{"formula": "monoclinic Ga₂H₂Ni₁₃O₃₂Zn₁₅", "sg": "Cm", "xc": "ML-r²SCAN+U", "bulk modulus [GPa]": 178}
{"formula": "tetragonal intermetallic Ti₄MoPt₃", "sg": "P4/mmm", "xc": "ML-r2SCAN", "bulk modulus [GPa]": 195}
{"formula": "tetragonal intermetallic Be₃V₃NiAu₁₀", "sg": "I-4m2", "xc": "ML-r2SCAN", "bulk modulus [GPa]": 150}
{"formula": "cubic yttrium thorium oxide Y₂Th₂O₇", "sg": "Fd-3m", "xc": "ML-r2SCAN", "bulk modulus [GPa]": 166}
{"formula": "monoclinic silver yttrium iron fluoride AgYFeF₆", "sg": "C2/c", "xc": "ML-r²SCAN+U", "bulk modulus [GPa]": 50}
{"formula": "hexagonal gadolinium nickel arsenide Gd₂NiAs₂", "sg": "P6₃/mmc", "xc": "ML-r²SCAN+rVV10", "bulk modulus [GPa]": 100}
{"formula": "Sc2MoGa", "sg": "Fm-3m", "xc": "ML-PBEsol", "bulk modulus [GPa]": 109}
{"formula": "rhombohedral Ge₂Mg₂TeY₂", "sg": "R-3m", "xc": "ML-r²SCAN+rVV10", "bulk modulus [GPa]": 61}
{"formula": "monoclinic As₅GeSc₆", "sg": "C2/m", "xc": "ML-r2SCAN", "bulk modulus [GPa]": 88}
{"formula": "cubic RhSSb", "sg": "P2₁3", "xc": "ML-r2SCAN", "bulk modulus [GPa]": 132}
{"formula": "monoclinic BGaO₈V₂", "sg": "P2₁/c", "xc": "ML-r2SCAN", "bulk modulus [GPa]": 86}
{"formula": "orthorhombic copper platinum sulfide CuPtS₂", "sg": "Pmna", "xc": "ML-r²SCAN+U", "bulk modulus [GPa]": 109}